Estimated by a model fitted to DFT

surrogate HSE06 gives indium replacing a zinc atom next to manganese on the zinc site in wurtzite ZnO a neutral-state association energy of 0.1 eV. estimated HSE06 predicts that Sn replacing a Zn atom paired with a H atom at an interstitial site in zinc-blende ZnS has a binding energy (attraction positive) for Sn_Zn(+2) + H_i(+1) → Sn_Zn–H_i(+3) of -0.89 eV. surrogate HSE06 predicts that one B atom in place of a host Y atom directly beside Zr at a site normally held by Y in bixbyite Y2O3 has a binding energy (attraction positive) for B_Y(0) + Zr_Y(+1) → B_Y–Zr_Y(+1) of 0.39 eV. surrogate HSE06 predicts that one Y atom in place of a host Ga atom and Cu on the Ga sublattice on neighbouring sites in monoclinic Ga2O3 has a reaction energy gain for Cu_Ga(-1) + Y_Ga(0) → Cu_Ga–Y_Ga(-1) of 0.15 eV. ML-predicted HSE06 gives Sb substituting for La paired with Sr substituting for La in hexagonal La2O3 a binding energy (positive if they attract) (Fermi level at mid-gap) of 0.42 eV. surrogate HSE06 gives W substituting for Ti adjacent to substitutional La on the Sr site in tetragonal SrTiO3 a fixed-charge binding energy (q = +3) of -0.13 eV. ML-HSE06 gives the As-on-Al substitution directly beside Te at a site normally held by N in wurtzite AlN a complex binding energy, As_Al(-2) + Te_N(-1) → As_Al–Te_N(-3) of 2.3 eV. ML-estimated HSE06 predicts that the Si_B-Na_i complex in bulk hexagonal BN has a complex binding energy, Si_B(+1) + Na_i(+1) → Si_B–Na_i(+2) of -0.76 eV. ML-estimated HSE06 gives In on Si's site next to P on Si's site in Si2N2O [Cmc21] an energy released by the reaction In_Si(-1) + P_Si(+1) → In_Si–P_Si(0) of 1.05 eV. ML-predicted HSE06 predicts that hafnium on the gallium site next to oxygen on the nitrogen site in wurtzite GaN has a binding energy for E_F pinned at mid-gap of -0.52 eV. ML-HSE06 gives a complex of a Sb atom occupying a Si site and a Fe_i interstitial in SiGe, ordered as zinc blende (the real alloy is random) a binding energy evaluated at the valence band's top of -0.3 eV. ML-estimated HSE06 predicts that a Cu atom at an interstitial site beside Hf replacing an In atom in CuAu-type InGaAs2 (an ordered alloy) has a binding energy evaluated at the valence band's top of -0.23 eV. ML-estimated HSE06 gives the Mg_Hf-Cr_i complex in monoclinic HfO2 a binding energy (positive if they attract) (Mg_Hf(-2) + Cr_i(+4) → Mg_Hf–Cr_i(+2)) of 3.3 eV. ML-HSE06 gives interstitial H and a single Ni interstitial on neighbouring sites in zinc-blende GaAs [F-43m] a binding energy when E_F lies at the valence band's top of 0.08 eV. ML-predicted HSE06 predicts that a vacancy on the O sublattice in the first coordination shell of the Si-on-Zn substitution in crystalline InGaZnO4, with Ga and Zn ordered in rows has an energy gain upon Si_Zn(+2) + v_O(0) → Si_Zn–v_O(+2) of -0.49 eV. estimated HSE06 predicts that a single Mn interstitial and the Mg_Hf substitutional defect on neighbouring sites in hafnon, HfSiO4 has a binding energy with the Fermi level at the valence band's top of 1.82 eV. estimated HSE06 gives a Mo_Ge substitution next to P substituting for Ge in germanium a Fermi-level-dependent binding energy at the conduction band's bottom of 0.44 eV. ML-predicted HSE06 gives the B_In substitutional defect next to substitutional Sn on the In site in bixbyite In2O3 [Ia-3] a binding energy with the Fermi level at the host's own trapped hole's level of -0.45 eV. ML-predicted HSE06 predicts that the Si_La-Li_i pair in rhombohedral LaAlO3 has a E_B (neutral) of 1.8 eV. ML-estimated HSE06 gives Be on In's site next to C on P's site in zinc-blende InP a binding energy (positive if they attract) (Be_In(-1) + C_P(-1) → Be_In–C_P(-2)) of -0.63 eV. estimated HSE06 gives the In_Sc-Mg_Sc pair in bixbyite Sc2O3 a binding energy of the pair in charge state -1 of 0.03 eV. surrogate HSE06 gives the nearest-neighbour pair of the La-on-Ti substitution and Sn on the Ti sublattice in rutile TiO2 a binding energy, neutral complex from neutral partners of -0.05 eV. ML-estimated HSE06 predicts that carbon in place of one magnesium atom paired with zirconium on the magnesium site in MgO [Fm-3m] has an association energy for C_Mg(-1) + Zr_Mg(0) → C_Mg–Zr_Mg(-1) of 2.89 eV. ML-predicted HSE06 gives Ba substituting for Zr next to a H_i interstitial in baddeleyite (ZrO2) a Fermi-level-dependent binding energy at the host's own trapped hole's level of 0.09 eV. estimated HSE06 predicts that a N_O substitution beside Be on the Al site in alpha-Al2O3 [R-3c] has a neutral complex dissociation energy of 1.26 eV. ML-estimated HSE06 gives substitutional Ca on the Sn site and substitutional Ga on the Sn site side by side in rutile SnO2 a fixed-charge binding energy for Ca_Sn(0) + Ga_Sn(+1) → Ca_Sn–Ga_Sn(+1) of 1.22 eV. surrogate HSE06 gives a complex of Li on the W site and P replacing a W atom in 2H-WS2 [P63/mmc] an energy lowering upon pairing, Li_W(-2) + P_W(-1) → Li_W–P_W(-3) of -0.24 eV. ML-HSE06 gives the Na_Zr-K_i pair in Hf0.5Zr0.5O2 in hafnia's polar orthorhombic form, with Hf and Zr in alternate (001) planes a binding energy of the complex formed via Na_Zr(-1) + K_i(+1) → Na_Zr–K_i(0) of 0.8 eV. ML-estimated HSE06 gives an extra, interstitial Si atom beside an extra, interstitial Fe atom in diamond cubic Si [Fd-3m] a binding energy (positive if they attract) (Fermi level at the valence band's top) of 0.1 eV. surrogate HSE06 gives substitutional Al on the Si sublattice paired with substitutional Ta on the Si sublattice in beta-Si3N4 [P63/m] a binding energy with the Fermi level at mid-gap of 0.64 eV. ML-predicted HSE gives a Te atom occupying an O lattice site neighboring a vanadium interstitial defect in zircon-type ZrSiO4 a binding energy E_b for Te_{O}^{×} + vanadium_{i}^{•} -> (Te_{O}–vanadium_{i})^{•} (energy released on pairing) of 0.68 eV. ML-estimated HSE06 gives a single Cr atom replacing Si as a nearest neighbour of the K_i defect in 3C-SiC a binding energy of the neutral pair of 0.35 eV.